Output of a DFT surrogate (not simulated directly).

At the ML-DFT-r2SCAN level, Ca9La19Zn2N22 in Fmm2, orthorhombic shows an imaginary part of the dielectric constant due to interband transitions at 1 eV of 5.35. According to ML-DFT-r2SCAN, LuCoZn in Amm2, orthorhombic has an E(lowest non-FM order) − E(FM) of 2 meV per magnetic atom. According to ML-r2SCAN+rVV10, amorphous Te69Nb21Ti10 oxide (remark: a learned potential made the glass) has an average cation CN of 4.53. According to ML-DFT-r2SCAN, the Hf6Zn2Ni2Ag (10-10) surface in P-3m1, trigonal has a mean in-plane tensile surface stress of 1.85 N/m.